Learned estimates of DFT results for materials that may not exist:

Within ML-r2SCAN+rVV10, triclinic Ba2P6S24SrTi3 in P-1 is found to have an E_coh per atom of 4.26 eV per atom.
Within ML-r2SCAN+rVV10, trigonal SrMg2Bi2(10-11) deposited on half-Heusler TmNiSb(100) is found to have an interface dipole potential step ΔV of -0.54 eV.
Within ML-r2SCAN+rVV10 shifted to the HSE06 gap, CsLuZnSe3 in Cmcm is found to have a static electronic birefringence of 0.120.
Within ML-r2SCAN+rVV10, CoRhTe4 in P2/m (remark: probably metallic, and in good metals electrons carry most of the heat) is found to have a minimum lattice thermal conductivity κ_min of 0.444 W m⁻¹ K⁻¹.
Within ML-r²SCAN, orthorhombic Pd5Sc6Zn in Cmmm is found to have an interband ε_2 at 1.25 eV of 9.3.
tetragonal FeO7Ra3Sb in I4mm (at 300 K) was studied in ML-r2SCAN+U, where its κ_L along c equals 2.58 W m⁻¹ K⁻¹.
tetragonal CuGe2Ni3 in P4mm was studied in ML-r²SCAN, where its elastic modulus (E) equals 113 GPa.
monoclinic HgS3SiTeTl2 in Cm was studied in ML-GW (G0W0@r2SCAN), where its predicted direct band gap equals 1.97 eV.
hexagonal Au2Pd3Y in P6/mmm was studied in ML-r²SCAN, where its real part of the dielectric function at 633 nm equals -5.8.
Within ML-r2SCAN shifted to the HSE06 gap, orthorhombic BrFSn in P212121 is found to have an Abbe coefficient of 14.6.
Mg8PtSn2 in Immm was studied in ML-r²SCAN, where its elastic modulus c13 equals 34 GPa.
BeAs2 in I41md was studied in ML-r²SCAN, where its n equals 3.36.
Within ML-r2SCAN+rVV10, Ca2LaSb2 in P-3m1 is found to have a theoretical density of 4.52 g/cc.
triclinic Cu2O10Se3Te in P1 was studied in ML-r2SCAN+rVV10, where its specific heat capacity at constant volume c_V (T = 298 K) equals 0.472 kJ/(kg K).
Within ML-r²SCAN, the (101) surface of La3WN5 in I4/mcm is found to have a predicted E_gap at the surface of 1.15 eV.
amorphous Hf51Lu42Ti7 oxide was studied in ML-r2SCAN+rVV10 (remark: a learned potential made the glass), where its average bond distance equals 2.154 Å.